Estimates, from a fitted model

Columns: ML-estimated band gap [eV]; ML-estimated energy of formation [eV/atom]; ML-estimated static dielectric constant
KAlSnSe4 (space group P21/c) = 2.24 -0.94 8.7
PdPr2K2S5 = 1.67 -1.70 13.0
KSnAs0.8P0.2 = 0.72 -0.46 12.7
Cd6Ir2Na4P6O27 = 3.27 -2.06 9.1
Mg0.15Cd0.35In2.25Ag0.25Te4 = 0.78 -0.43 14.2
Ir2MgO6 = 0.56 -1.28 18.4
FI0.3Br0.7 = 2.97 -0.92 5.9
BiSe2Hg2I3 = 1.75 -0.33 23.7